Within ML-r²SCAN with HSE06 band edges, a RhAs/ZnS (110) Schottky contact (remark: this method failed a lab check) is found to have an electron Schottky barrier of 1.70 eV.
YV/SiO<sub>2</sub> was studied in ML-r2SCAN (remark: a learned potential made the glass), where its unrelaxed work of separation equals 2.98 J m-2.
The (112) surface plane of PtNi<sub>2</sub>Fe (space group P4<sub>2</sub>/mmc) was studied in ML-r2SCAN, where its r2SCAN-calculated hydrogen adsorption energy ΔE_H equals -0.63 eV.
Within ML-HSE06, GaZn<sub>2</sub>KSe<sub>4</sub> (space group Cm) is found to have a predicted bandgap of 1.79 eV.